Machine-learning estimates

Formula  Space group  Functional  Result
cesium tetrafluoroarsenite (CsAsF$_4$)  P2$_1$  ML-HSE06  normal-incidence reflectivity from ε$_∞$ 0.0348
RbPaWO$_6$  Imma  ML-r²SCAN shifted to the HSE06 gap  refractive index extrapolated to infinite wavelength 2.04
MgSe$_2$O$_6$F$_2$  P-3  ML-r²SCAN+rVV10 shifted to the HSE06 gap  direct absorption onset at α = 10 μm⁻¹ 6.83 eV
Tm4RhGe  P4/mcc  ML-r2SCAN  daylight transmission at 10 nm thickness 30.3 %